# Neural-network predictions for materials that may not exist

Within ML-r2SCAN+rVV10, BaSr₂Al₂As₄ (space group P4bm) is found to have a cohesive energy Ec of 4.0 eV atom⁻¹.

Within ML-r²SCAN, RuTiMn₂ (space group Fm3̄m) is found to have a cohesive energy Ec of 4.6 eV atom⁻¹.

Rh2Ga4O9 (space group C2/m) was studied in ML-r²SCAN, where its cohesive energy Ec equals 4.9 eV atom⁻¹.

Within ML-r²SCAN, U2Al4Co6Si3Ge2 (space group C2) is found to have a cohesive energy Ec of 4.9 eV atom⁻¹.

PtHf₃O₈ (space group P2/m) was studied in ML-r²SCAN, where its cohesive energy Ec equals 6.9 eV atom⁻¹.

Within ML-r²SCAN, KEuPd₂F₈ (space group I422) is found to have a cohesive energy Ec of 4.1 eV atom⁻¹.

BaSrAsH (space group R3m) was studied in ML-r2SCAN+rVV10, where its cohesive energy Ec equals 3.5 eV atom⁻¹.

Al2Ga3Ir5Rh10 (space group P4mm) was studied in ML-r²SCAN, where its cohesive energy Ec equals 5.7 eV atom⁻¹.